| compound | theory | remark | formation energy [eV/atom] |
|---|---|---|---|
| glassy Si₅₀C₈N₄₂ (at.%, density 2.938 g/cm³) | ML-r2SCAN+rVV10 | a learned potential made the glass | -0.7 |
| glassy (SnO₂)₀.₅₆₅(CaO)₀.₁₉₆(Nb₂O₅)₀.₀₈₇(SiO₂)₀.₁₅₂ | ML-r2SCAN+rVV10 | a learned potential made the glass | -2.3 |